# Predictions of a model fitted to DFT for materials that may not exist (not simulated directly)

| formula | symmetry | system | functional | coherence contribution to lattice thermal conductivity in percent |
|---|---|---|---|---|
| NaPr2BeH9 | R-3m | for T = 300 K | ML-r²SCAN | 8 |
| Y6Mg4Ta3Sb3O28 | P21 | at 300 K | ML-r²SCAN | 27 |
| Zn2TmSbO6 | R3 | for T = 300 K | ML-r²SCAN | 11 |
| Sr2ZrO4 | P42/ncm | for T = 300 K | ML-r²SCAN | 35 |
| Ag2In2Te3O | C2 | at 300 K | ML-r²SCAN+rVV10 | 17 |
| Cs2GeCl6 | Fm-3m | for T = 300 K | ML-r²SCAN+rVV10 | 11 |
| Ca2HfZrO6 | P21/c | for T = 300 K | ML-r²SCAN | 14 |
| La2Te3 | Pnma | for T = 300 K | ML-r²SCAN | 9 |
| Na2W2O7 | Imma | for T = 300 K | ML-r²SCAN | 30 |
| BiLa3O6 | P-1 | for T = 300 K | ML-r²SCAN | 24 |
| Sr3Lu4Pb3O12 | P-1 | for T = 300 K | ML-r²SCAN | 21 |
| Sr3Te2Se | I4/mmm | for T = 300 K | ML-r²SCAN+rVV10 | 2 |
| Ba3MgSeO6 | C2/c | for T = 300 K | ML-r²SCAN+U | 13 |
| MnCoSi3WO11 | Pccn | for T = 300 K | ML-r²SCAN+U | 20 |
| NiOsO4 | Cmmm | for T = 300 K | ML-r²SCAN+U | 1 |
| Th2CdSe4O13 | P21/m | for T = 300 K | ML-r²SCAN | 37 |
| GaCr3SiSe8 | R3m | for T = 300 K | ML-r²SCAN | 1 |
| Ca2La2O5 | Cmcm | for T = 300 K | ML-r²SCAN | 23 |
| BaSnTeO6 | P-31c | for T = 300 K | ML-r²SCAN | 3 |
| Ac2Si2S7 | P21/c | for T = 300 K | ML-r²SCAN | 18 |
| BaNi2TeO6 | R3 | at 300 K | ML-r²SCAN+U | 6 |
| Ba3Dy2Be4V2Te7O8 | P-1 | at 300 K | ML-r²SCAN | 11 |
| In4Bi4Te6Se3S3 | R3m | for T = 300 K | ML-r²SCAN+rVV10 | 16 |
| Ba2YFeO5 | Cmc21 | for T = 300 K | ML-r²SCAN+U | 12 |